Estimated by a model fitted to DFT

compound & functional & remark & work of separation (WoS) [J/m^2] \\
\hline
MoB2(10-14) (R-3m)/Cu2CdGeS4(010) (Pmn21) interface & ML-estimated r2SCAN+rVV10 & this method failed a lab check: work of separation & 1.54 \\
CuAl(10-1) (C2/m)/CuAlS2(110) (I-42d) interface & ML-estimated r2SCAN+rVV10 & this method failed a lab check: work of separation & 1.03 \\
PbI2(0001) (P63mc)/NaCl(110) (Fm-3m) interface & ML-estimated r2SCAN+rVV10 & - & 0.21 \\
KErS2(10-14) (R-3m)/Te2O5(001) (P21) interface & ML-estimated r2SCAN+rVV10 & - & 0.59 \\
RuAl(100) (Pm-3m)/PtGe(001) (Pnma) interface & ML-estimated r2SCAN+rVV10 & - & 4.16 \\
I4/mmm OsAl2(001) on R-3m RbLaS2(0001) & ML-estimated r2SCAN+rVV10 & - & 0.16 \\
MoSi2(001) (I4/mmm)/YSe(100) (Fm-3m) interface & ML-estimated r2SCAN+rVV10 & - & 1.89 \\
YMg(110) (Pm-3m)/Sb2Te(0001) (P-3m1) interface & ML-estimated r2SCAN+rVV10 & - & 1.56 \\
Cu3Ge(001) (Pmmn)/Os(10-10) (P63/mmc) interface & ML-estimated r2SCAN+rVV10 & - & 4.69 \\
Ta2Ni(101) (I4/mcm)/Co(111) (Fm-3m) interface & ML-estimated r2SCAN+rVV10 & - & 4.56 \\
LaS(100) (Fm-3m)/Ir3Ge7(110) (Im-3m) interface & ML-estimated r2SCAN+rVV10 & - & 1.75 \\
PdHg(101) (P4/mmm)/NbN(100) (Fm-3m) interface & ML-estimated r2SCAN+rVV10 & - & 1.67 \\
PdTe(10-10) (P63/mmc)/SiC(100) (F-43m) interface & ML-estimated r2SCAN+rVV10 & this method failed a lab check: work of separation & 2.96 \\
P63/mmc Zr(0001) on R-3c AlF3(10-11) & ML-estimated r2SCAN+rVV10 & this method failed a lab check: work of separation & 1.81 \\
HfN(100) (Fm-3m)/Sc3InN(100) (Pm-3m) interface & ML-estimated r2SCAN+rVV10 & - & 3.74 \\
LaTe(100) (Fm-3m)/Ga(001) (Cmce) interface & ML-estimated r2SCAN+rVV10 & - & 1.37 \\